Surrogate-model predictions

Ca4Sb2O(001) with a MnGa(001) overlayer by estimated r²SCAN+rVV10 (remark: this method failed a lab check: work of separation) => work of separation 1.09 J/m²